Calculated results with some random noise added

Crystal  Symmetry  Case  Theory  Remark  Result
monoclinic HfO₂  P2₁/c, #14  Sc–Mg complex (Sc_Hf–Mg_Hf)  approximate DFT-HSE06  the host may rearrange around Mg_Hf–Sc_Hf(+1); the host may rearrange around Mg_Hf(+1)  E_b (positive means attraction) for Mg_Hf (q = +1) + Sc_Hf (q = 0) -> (Mg_Hf–Sc_Hf) (q = +1) 0.4 eV
wurtzite AlN  -  Sc–Ga complex (Sc_Al–Ga_Al)  approximate DFT-HSE06  -  E_b (positive means attraction) for Ga_Al (q = 0) + Sc_Al (q = 0) -> (Ga_Al–Sc_Al) (q = 0) -0.06 eV
α-Al₂O₃  -  vacancy–C complex (V_O–C_Al)  approximate DFT-HSE06  C_Al–v_O(-1) can rearrange into a lower defect; C_Al–v_O can rearrange into a lower defect  E_b (positive means attraction) for C_Al (q = -1) + V_O (q = 0) -> (C_Al–V_O) (q = -1) 2.87 eV
β-Si3N4  P63/m  Si on N's site next to Si on N's site  approximate DFT-HSE06  -  E_b (positive means attraction) for Si_N (q = -1) + Si_N (q = -1) -> (Si_N–Si_N) (q = -2) 0.82 eV